{"compound": "tetragonal CsAuCl3(112) on a monoclinic Zn2V2O7(021) substrate", "method": "ML-r²SCAN+rVV10", "remark": "this method failed a lab check", "work of separation [J/m²]": 0.42}
{"compound": "tetragonal SmSF(001) on an orthorhombic InI(010) substrate", "method": "ML-r²SCAN+rVV10", "remark": "this method failed a lab check", "work of separation [J/m²]": 0.35}
{"compound": "monoclinic Ta2O5(100) on an orthorhombic FeAl6(001) substrate", "method": "ML-r²SCAN+rVV10", "remark": "this method failed a lab check", "work of separation [J/m²]": 1.47}
{"compound": "tetragonal TiGa3(112) on a cubic InP(100) substrate", "method": "ML-r²SCAN+rVV10", "remark": "this method failed a lab check", "work of separation [J/m²]": 1.92}
{"compound": "tetragonal RuO2(110) on an orthorhombic CaMnO3(010) substrate", "method": "ML-r²SCAN+rVV10", "remark": "this method failed a lab check", "work of separation [J/m²]": 2.20}
{"compound": "cubic SiGe(110) on a LaOSe(110) [Cmce] substrate", "method": "ML-r²SCAN+rVV10", "remark": "this method failed a lab check", "work of separation [J/m²]": 1.16}
{"compound": "tetragonal In(101) on an orthorhombic CaB2O4(001) substrate", "method": "ML-r²SCAN+rVV10", "remark": "this method failed a lab check", "work of separation [J/m²]": 0.36}
{"compound": "tetragonal CuGaTe2(103) on a B2O2S(103) [I4/mmm] substrate", "method": "ML-r²SCAN+rVV10", "remark": "this method failed a lab check", "work of separation [J/m²]": 0.34}
{"compound": "cubic Co2FeAl(111) on an orthorhombic Pb3O4(110) substrate", "method": "ML-r²SCAN+rVV10", "remark": "this method failed a lab check", "work of separation [J/m²]": 2.49}
{"compound": "rhombohedral Ni3C(10-14) on a hexagonal YCu5(10-10) substrate, coincidence cell 2", "method": "ML-r²SCAN+rVV10", "remark": "this method failed a lab check", "work of separation [J/m²]": 3.80}
{"compound": "cubic CdS(110) on a hexagonal Ru(0001) substrate", "method": "ML-r²SCAN+rVV10", "remark": "this method failed a lab check", "work of separation [J/m²]": 2.18}
{"compound": "Fddd RuAl2(001) on P63/mmc Zr(0001)", "method": "ML-r²SCAN+rVV10", "remark": "this method failed a lab check", "work of separation [J/m²]": 3.91}